ThSb2Se in P21/c, #14 | ML-DFT (r2SCAN) | C33 112 GPa
Hf2W3CO13 in Pbcn, #60 | ML-r²SCAN+U+rVV10 | C33 100 GPa
TiCoIr3 in R-3m, #166 | ML-DFT (r2SCAN) | C33 467 GPa
Sr9AlZn5Ge9Pd12 in C2/m, #12 | ML-DFT (r2SCAN) | C33 107 GPa
Mg3PdGa2Al3 in P-62m, #189 | ML-DFT (r2SCAN) | C33 109 GPa
AgV(PO4)Cl in P-1, #2 | ML-r²SCAN+U | C33 117 GPa
Y2MgAl2 in P4/mbm | ML-DFT (r2SCAN) | C33 86 GPa
Ca3Ga4Si4 in Immm, #71 | ML-DFT (r2SCAN) | C33 115 GPa
Pd4AgZn5 in P4/mmm, #123 | ML-DFT (r2SCAN) | C33 160 GPa
YMo2Al10 in Cmcm, #63 | ML-DFT (r2SCAN) | C33 224 GPa
Sr2ZnSn3 in P63/mmc, #194 | ML-DFT (r2SCAN) | C33 60 GPa
Mn2NiIr9 in P4/mmm, #123 | ML-DFT (r2SCAN) | C33 457 GPa
Cs2BaMnGeF10 in R-3m | ML-r²SCAN+U | C33 62 GPa
Nb5In3 in P4/mmm, #123 | ML-DFT (r2SCAN) | C33 178 GPa
YCoAl in P-62m, #189 | ML-DFT (r2SCAN) | C33 119 GPa
Ti4MoGa in Cmmm, #65 | ML-DFT (r2SCAN) | C33 207 GPa